Estimated by a model fitted to DFT

With ML-estimated r2SCAN+rVV10, we obtain for Zr₃Te (110) (I4̄) grown on Ir (100) (Fm3̄m) an interfacial work of separation of 6.21 J m-2.

With ML-estimated r2SCAN+rVV10, we obtain for TiS₃ (101̄) (P2₁/m) grown on ZnF₂ (100) (P4₂/mnm) an interfacial work of separation of 0.45 J m-2.

With ML-estimated r2SCAN+rVV10, we obtain for Mo₃Ge (100) (Pm3̄n) grown on Ru (0001) (P6₃/mmc) an interfacial work of separation of 4.45 J m-2.

With ML-estimated r2SCAN+rVV10, we obtain for BeSe (111)A (F4̄3m) grown on GeSb₂Te₄ (0001) (R3̄m) an interfacial work of separation of 0.3 J m-2.

Calculations on Pmmn Cu3Ge(001) on Fm-3m Cu(100) with ML-estimated r2SCAN+rVV10 yield an interfacial work of separation of 2.93 J m-2.

Calculations on C2/m CuAl(001) on P4/nmm SmSF(001) with ML-estimated r2SCAN+rVV10 (remark: this method failed a lab check: work of separation) yield an interfacial work of separation of 1.32 J m-2.

With ML-estimated r2SCAN+rVV10, we obtain for P6/mmm YCu5(10-10) on I4/mcm Ni2B(101) an interfacial work of separation of 3.69 J m-2.

Calculations on WTe₂ (001) (Pmn2₁) grown on Cu₃Al (021) (Pmmn) with ML-estimated r2SCAN+rVV10 yield an interfacial work of separation of 0.77 J m-2.